Surrogate-model predictions

1. zinc-blende InP, Si_In-Y_In pair: surrogate HSE06 binding energy of the complex formed via Si_In(+1) + Y_In(0) → Si_In–Y_In(+1) 0.07 eV